Surrogate-model predictions

monoclinic HfO2 (P21/c), extra Co atom between lattice sites adjacent to an empty O lattice site | ML-predicted HSE06 | binding energy of the neutral pair: 0.98 eV